Machine-learning estimates, not calculations

Within ML-estimated HSE, an indium-for-carbon substitution complexed with a nitrogen-for-carbon substitution in 4H-SiC [No. 186] is found to have a pairing energy (Fermi level in the middle of the gap, energy cost of separating the pair) of 0.82 eV.
Within surrogate HSE, phosphorus on a lattice site complexed with a manganese interstitial defect in c-Si is found to have a pairing energy (P(Si) (q = +1) + Mnᵢ (q = +1) ⇌ (P(Si)-Mnᵢ) (q = +2), energy cost of separating the pair) of -0.32 eV.